According to ML-r2SCAN+rVV10 with HSE06 band edges, an I41md TaP(001) contact to Pmn21 Ag3PS4(100) (remark: this method failed a lab check) has a Schottky barrier height for electrons of 1.23 eV.